Surrogate-model predictions

Compound, Functional, Remark, Work of separation [J/m²]
Cr(100) [Im-3m] on a W(100) [Pm-3n] substrate, ML-predicted r2SCAN+rVV10, -, 4.22
Ta3Al2C(100) [P4_132] on a BiVO4(010) [C2/c] substrate, ML-predicted r2SCAN+rVV10, this method failed a lab check: work of separation, 2.45
Ta(110) on V-ended V3Si(111) (A15 structure), ML-predicted r2SCAN+rVV10, "this method has passed no lab check, and failed one on pairs that react", 4.62
Pb(110) [Fm-3m] on a TlAlF4(001) [P4/mmm] substrate, ML-predicted r2SCAN+rVV10, this method failed a lab check: work of separation, 0.33
TiRu(110) [Pm-3m] on a Nb(100) [Im-3m] substrate, ML-predicted r2SCAN+rVV10, -, 4.2
In(101) on top of Mg-ended aluminium diboride-type MgB2(0001), ML-predicted r2SCAN+rVV10, "this method has passed no lab check, and failed one on pairs that react", 1.45
FePt(001) [P4/mmm] on a RbSmO2(10-11) [R-3m] substrate, ML-predicted r2SCAN+rVV10, this method failed a lab check: work of separation, 0.75
Cr(110) on top of rock salt-type SrO(001), ML-predicted r2SCAN+rVV10, this method failed a lab check: a work of adhesion's change between two substrates, 1.2
V2C(110) [Pbcn] on a Cu3Au(100) [Pm-3m] substrate, ML-predicted r2SCAN+rVV10, -, 3.95
Pm-3m MgPd(111) on Fm-3m TaC(100), ML-predicted r2SCAN+rVV10, -, 2.23
Fd-3m LuIr2(100) on P63/mmc Nb2AlC(0001), ML-predicted r2SCAN+rVV10, -, 5
Ti3AlC2(0001) [P6_3/mmc] on a PtTe2(0001) [P-3m1] substrate, ML-predicted r2SCAN+rVV10, -, 2.53
Ge(110) [Fd-3m] on a BaO(100) [Fm-3m] substrate, ML-predicted r2SCAN+rVV10, -, 0.75
HoNiSb(110) [F-43m] on an AgAlTe2(101) [I-42d] substrate, ML-predicted r2SCAN+rVV10, -, 1.09
Pd16S7(110) [I-43m] on a TiW(110) [Fd-3m] [bcc (110)] substrate, ML-predicted r2SCAN+rVV10, -, 4.35
Fm-3m Cs2PbCl6(110) on P-4m2 AlInAs2(112) [zincblende (110)], ML-predicted r2SCAN+rVV10, -, 0.93
Fm-3m NbC(100) on R-3m CaCN2(01-12), ML-predicted r2SCAN+rVV10, this method failed a lab check: work of separation, 0.8
P63/mcm Sc5Ge3(0001) on P-3m1 HfTe2(0001), ML-predicted r2SCAN+rVV10, -, 1.43
CoGa(110) [Pm-3m] on a Hf3AlN(001) [Cmcm] substrate, ML-predicted r2SCAN+rVV10, -, 3.37
ThGe(100) [Fm-3m] on a PbS(110) [Fm-3m] substrate, ML-predicted r2SCAN+rVV10, this method failed a lab check: work of separation, 1
Hf(10-11) [P6_3/mmc] on a NbPd3(001) [I4/mmm] substrate, ML-predicted r2SCAN+rVV10, -, 4.8
F-43m ZnTe(110) on R-3m RbDyO2(10-14), ML-predicted r2SCAN+rVV10, -, 0.48
WN(0001) [P-6m2] on a NiGe(001) [Pnma] substrate, ML-predicted r2SCAN+rVV10, -, 3.84
FePd(101) [P4/mmm] on a CuAl2(101) [I4/mcm] substrate, ML-predicted r2SCAN+rVV10, -, 3.18